# Estimates from a network trained on simulations for materials that may not exist (not simulated directly)

Calculations on P at the S position (P(S)) in calcium zirconium sulfide (CaZrS₃) (space group Pnma, no. 62) (under the most favorable growth conditions for the defect) with ML-r²SCAN with HSE06 band edges (remark: further charges may be stable) yield a formation energy (E_F = E_g/2) of 1.6 eV.
Calculations on Rb vacancy in CsRb2At3 (space group P-3m1) (in the growth that favours it most) with ML-r²SCAN with HSE06 band edges (remark: further charges may be stable) yield a formation energy (E_F = E_g/2) of 0.7 eV.
Calculations on Ga at the Cd position (Ga(Cd)) in ordered CdTe₀.₂₅Se₀.₇₅ (space group R3m, no. 160) (under the most favorable growth conditions for the defect) with ML-r²SCAN+rVV10 with HSE06 band edges (remark: further charges may be stable) yield a formation energy (E_F = E_g/2) of -0.1 eV.
With ML-r²SCAN+rVV10 with HSE06 band edges, we obtain for Mg at the Sc position (Mg(Sc)) in AgCd₂ScTe₄ (space group I4̄2m, no. 121) (under the most favorable growth conditions for the defect) (remark: further charges may be stable) a formation energy (E_F = E_g/2) of 0.1 eV.
Calculations on Sb at the As position (Sb(As)) in platinum diarsenide (PtAs₂) (space group Pa3̄, no. 205) (under the most favorable growth conditions for the defect) with ML-r²SCAN with HSE06 band edges (remark: further charges may be stable) yield a formation energy (E_F = E_g/2) of 0.2 eV.
Calculations on Li at the Be position (Li(Be)) in MgBe₂S₃ (space group Cc, no. 9) (under the most favorable growth conditions for the defect) with ML-r²SCAN with HSE06 band edges (remark: further charges may be stable) yield a formation energy (E_F = E_g/2) of 0.1 eV.
Calculations on Ta at the Ce position (Ta(Ce)) in Na₂CeTeO₆ (space group R3̄, no. 148) (under the most favorable growth conditions for the defect) with ML-r²SCAN with HSE06 band edges (remark: further charges may be stable) yield a formation energy (E_F = E_g/2) of 0.6 eV.
With ML-r²SCAN+rVV10 with HSE06 band edges, we obtain for interstitial H in Sm3Au3Bi4 (space group I-43d) (in the growth that favours it most) (remark: further charges may be stable) a formation energy (E_F = E_g/2) of 1.5 eV.
With ML-r²SCAN+rVV10 with HSE06 band edges, we obtain for In at the Cd position (In(Cd)) in Ag₂CdSiTe₄ (space group I4̄2m, no. 121) (under the most favorable growth conditions for the defect) (remark: further charges may be stable) a formation energy (E_F = E_g/2) of 0.6 eV.
With ML-r²SCAN with HSE06 band edges, we obtain for Ag at the Ba position (Ag(Ba)) in BaSi₂O₂N₂ (space group Pbcn, no. 60) (under the most favorable growth conditions for the defect) (remark: further charges may be stable) a formation energy (E_F = E_g/2) of 2.1 eV.
Calculations on the F interstitial (Fᵢ) in SrNdAlGeO₆ (space group C2/c, no. 15) with an ML model of the study of a defect (r²SCAN, against HSE06's band edges) (remark: further charges may be stable) yield an E_form (mid-gap Fermi level, growth conditions favoring the defect) of 4.0 eV.
With ML-r²SCAN with HSE06 band edges, we obtain for N at the O position (N(O)) in BaLu₂O₄ (space group Pnma, no. 62) (under the most favorable growth conditions for the defect) (remark: further charges may be stable) a formation energy (E_F = E_g/2) of 1.6 eV.
Calculations on Zn vacancy in ZnS (space group P63mc) (in the growth that favours it most) with ML-r²SCAN with HSE06 band edges (remark: further charges may be stable) yield a formation energy (E_F = E_g/2) of 1.1 eV.
With an ML model of the study of a defect (r²SCAN, against HSE06's band edges), we obtain for interstitial O (Oᵢ) in CeTe₂O₆ (space group Pm, no. 6) (remark: further charges may be stable) an E_form (mid-gap Fermi level, growth conditions favoring the defect) of 1.7 eV.
With an ML model of the study of a defect (r²SCAN, against HSE06's band edges), we obtain for Mg at the In position (Mg(In)) in ordered In₀.₅Ga₀.₅P (space group P4̄m2, no. 115) (remark: further charges may be stable) an E_form (mid-gap Fermi level, growth conditions favoring the defect) of 0.3 eV.
With ML-r²SCAN+rVV10 with HSE06 band edges, we obtain for Ti at the Ge position (Ti(Ge)) in Ag₂CdGeSe₃S (space group Cm, no. 8) (under the most favorable growth conditions for the defect) (remark: further charges may be stable) a formation energy (E_F = E_g/2) of 0.7 eV.